Surrogate-model predictions

| crystal | functional | remark | result |
|---|---|---|---|
| film of SiTe$_{2}$(0001) [P$\bar{3}$m1] on Au(110) [Fm$\bar{3}$m] | ML-estimated r2SCAN+rVV10 | - | work of interfacial separation 1.1 J/m^2 |
| film of LuN(100) [Fm$\bar{3}$m] on SrO(100) [Fm$\bar{3}$m] | ML-estimated r2SCAN+rVV10 | - | work of interfacial separation 0.6 J/m^2 |
| film of CoSi(110) [P2$_{1}$3] on Fe(100) [Im$\bar{3}$m] | ML-estimated r2SCAN+rVV10 | - | work of interfacial separation 3.9 J/m^2 |
| film of ZrMo$_{2}$(100) [Fd$\bar{3}$m] on Na$_{2}$O(110) [Fm$\bar{3}$m] | ML-estimated r2SCAN+rVV10 | this method failed a lab check: work of separation | work of interfacial separation 2.1 J/m^2 |
| Pd(111)/YAlO$_{3}$(001) (orthorhombic perovskite structure) interface | ML-estimated r2SCAN+rVV10 | this method failed a lab check: a work of adhesion's change between two substrates | work of separation (WoS) 1.5 J/m^2 |
| P21/c Pt5Se4(001) on P4/mcc TaTe4(110) | ML-estimated r2SCAN+rVV10 | - | work of interfacial separation 0.6 J/m^2 |
| film of YBO$_{3}$(100) [Cmcm] on Ca$_{2}$SnO$_{4}$(010) [Pbam] | ML-estimated r2SCAN+rVV10 | - | work of interfacial separation 1.2 J/m^2 |
| film of VIr$_{3}$(111) [Pm$\bar{3}$m] on LaMg$_{2}$(111) [Fd$\bar{3}$m] | ML-estimated r2SCAN+rVV10 | - | work of interfacial separation 3.5 J/m^2 |
| film of SiC$_{2}$N$_{4}$(110) [Pn$\bar{3}$m] on Rb$_{2}$O(110) [Fm$\bar{3}$m] | ML-estimated r2SCAN+rVV10 | - | work of interfacial separation 0.9 J/m^2 |
| film of MoB(001) [I4$_{1}$/amd] on Sb$_{2}$Te(0001) [P$\bar{3}$m1] | ML-estimated r2SCAN+rVV10 | - | work of interfacial separation 1.3 J/m^2 |
| film of Li$_{2}$AgSb(110) [F$\bar{4}$3m] on PbTiO$_{3}$(100) [P4mm] | ML-estimated r2SCAN+rVV10 | - | work of interfacial separation 1.3 J/m^2 |
| 4H SiC(0001)A on P63mc GaN(10-10) | ML-estimated r2SCAN+rVV10 | - | work of interfacial separation 3.8 J/m^2 |
| film of MgGeP$_{2}$(110) [I$\bar{4}$2d] on HgCdO$_{2}$(100) [C2/m] | ML-estimated r2SCAN+rVV10 | - | work of interfacial separation 1.5 J/m^2 |
| P63/mmc Ta2AlC(0001) on P42/mnm GeO2(101) | ML-estimated r2SCAN+rVV10 | this method failed a lab check: work of separation | work of interfacial separation 5.1 J/m^2 |
| film of KLaO$_{2}$(0001) [R$\bar{3}$m] on BiI$_{3}$(0001) [R$\bar{3}$] | ML-estimated r2SCAN+rVV10 | - | work of interfacial separation 0.3 J/m^2 |
| R-3m LiPb(11-20) on I4/mmm La2BiO2(101) | ML-estimated r2SCAN+rVV10 | - | work of interfacial separation 1 J/m^2 |
| Zr(0001)/TiB(210) (FeB structure) interface | ML-estimated r2SCAN+rVV10 | this method has passed no lab check, and failed one on pairs that react | work of separation (WoS) 3.8 J/m^2 |
| film of Pa(101) [I4/mmm] on CdGeAs$_{2}$(100) [I$\bar{4}$2d] | ML-estimated r2SCAN+rVV10 | this method failed a lab check: work of separation | work of interfacial separation 2.7 J/m^2 |
| Fm-3m Pd(110) on I41/amd MoB(001) | ML-estimated r2SCAN+rVV10 | - | work of interfacial separation 4.1 J/m^2 |
| film of Pt$_{2}$B(10$\bar{1}$0) [P6$_{3}$/mmc] on NbIr(110) [P4/mmm] | ML-estimated r2SCAN+rVV10 | - | work of interfacial separation 4.6 J/m^2 |
| film of TaNi$_{2}$(112) [I4/mmm] on GaSb(100) [F$\bar{4}$3m] | ML-estimated r2SCAN+rVV10 | this method failed a lab check: work of separation | work of interfacial separation 3.3 J/m^2 |
| film of ScGe$_{2}$(010) [Cmcm] on PtSb(10$\bar{1}$0) [P6$_{3}$/mmc] | ML-estimated r2SCAN+rVV10 | - | work of interfacial separation 1.7 J/m^2 |
| P-3m1 TiSe2(0001) on P42/mnm MgTa2O6(100) | ML-estimated r2SCAN+rVV10 | this method failed a lab check: work of separation | work of interfacial separation 0.3 J/m^2 |
| film of TiAl$_{3}$(001) [I4/mmm] on Y$_{4}$C$_{5}$(010) [Pbam] | ML-estimated r2SCAN+rVV10 | - | work of interfacial separation 3.4 J/m^2 |